Surrogate-model predictions

## InGaZnO4 (IGZO) [P2/m], Lu-Mg pair (Lu_{Zn}–Mg_{Zn}), ordered arrangement of the alloy atoms
estimated DFT-HSE06 results
complex binding energy for Fermi level in the middle of the gap (energy released on pairing): 0.05 eV

## rutile titania, In-La pair (In_{Ti}–La_{Ti})
ML-estimated DFT-HSE06 results
remark: shallow levels aren't counted
(0/-2) thermodynamic transition level above the valence band edge: 0.63 eV

## Al2O3 (aluminum oxide) [C2/m], Mo interstitial migration, θ-phase, charge state +3
ML-predicted DFT-HSE06 results
migration barrier: 1.62 eV

## HfO2 (hafnia) [Pca21], W-vacancy pair (W_{Hf}–V_{O})
surrogate DFT-HSE06 results
complex binding energy for (W_{Hf}–V_{O})⁻³ formed from W_{Hf}⁻³ + V_{O}⁰ (energy released on pairing): 1.66 eV

## hexagonal boron nitride, Cl-Ni pair (Cl_{N}–Ni_{B})
ML-predicted DFT-HSE06 results
complex binding energy for Fermi level at the conduction band minimum (energy released on pairing): 2.84 eV

## 4H-silicon carbide, Ag-Sb pair (Ag_{Si}–Sb_{Si})
estimated DFT-HSE06 results
complex binding energy for (Ag_{Si}–Sb_{Si})⁺¹ formed from Ag_{Si}⁰ + Sb_{Si}⁺¹ (energy released on pairing): -0.01 eV

## zinc-blende InP [F-43m], Hf on In's site next to P on In's site
estimated DFT-HSE06 results
remark: shallow levels aren't counted
(+3/+2) thermodynamic transition level below the conduction band edge: 0.74 eV

## zircon-type hafnium orthosilicate, Ga-Sr pair (Ga_{O}–Sr_{Hf})
estimated DFT-HSE06 results
complex binding energy for (Ga_{O}–Sr_{Hf})⁺¹ formed from Ga_{O}⁺³ + Sr_{Hf}⁻² (energy released on pairing): 2.88 eV

## AlAs (aluminum arsenide), Zr-vacancy pair (Zr_{Al}–V_{As})
ML-predicted DFT-HSE06 results
remark: shallow levels aren't counted
(+2/+1) thermodynamic transition level above the valence band edge: 0.8 eV

## tetragonal stannous oxide, P-Si pair (P_{Sn}–Si_{O})
ML-estimated DFT-HSE06 results
remark: shallow levels aren't counted
(+5/+3) thermodynamic transition level below the conduction band edge: 0.48 eV

## Si (silicon), defect pair of Zr at a substitutional site and the vanadium interstitial
ML-predicted DFT-HSE06 results
complex binding energy for (Zr_{Si}–vanadium_{i})⁰ formed from Zr_{Si}⁰ + vanadium_{i}⁰ (energy released on pairing): 0.45 eV

## α-quartz SiO2 [P3221], S on O's site next to Sc on Si's site
ML-predicted DFT-HSE06 results
complex binding energy for (S_{O}–Sc_{Si})⁺³ formed from S_{O}⁺² + Sc_{Si}⁺¹ (energy released on pairing): 4.83 eV